Every entry in this file is a machine-learned estimate of what the listed functional would return, not a calculated or measured result. Some random noise has been added.

Applied to an interface between V3Ir and Ge(100) containing substitutional magnesium (remark: an idealized interface), ML-predicted r²SCAN gives the interface segregation energy as -2.17 eV.
System: the Ta5Si3/Si(111) heterointerface hosting a single ruthenium interstitial (remark: an idealized interface); functional: ML-predicted r²SCAN; best-site segregation energy (interface minus semiconductor interior): about -2.7 eV.
In the case of the Zn (hcp)/Si(111) interface with the lithium interstitial (remark: an idealized interface), the segregation energy (minimum dopant energy over interface sites minus its energy within the semiconductor) from ML-predicted r²SCAN is -0.49 eV.
The entry for an interstitial silver atom sitting between the a-HfO2 film and the Si(100) surface (remark: an idealized interface; a learned potential made the glass) records the ML-predicted r²SCAN best-site segregation energy (interface minus semiconductor interior) as -1.4 eV.
[ML-predicted r²SCAN] The dopant segregation energy (positive if the dopant prefers the semiconductor interior to every interface site) for the V2H/Si(100) heterointerface hosting germanium on the Si sublattice (remark: an idealized interface) is 0.1 eV.
The segregation energy that ML-predicted r²SCAN assigns to one carbon atom in place of a host Ge atom at the Ge(110) face beneath a layer of NiAl (remark: an idealized interface) is 0.1 eV.
The table lists the ML-predicted r²SCAN segregation energy (negative when the best interface site is more stable than a site inside the semiconductor) for a single sodium interstitial at the interface of Si(110) with an overlayer of HfRu (remark: an idealized interface) as about -1.9 eV.
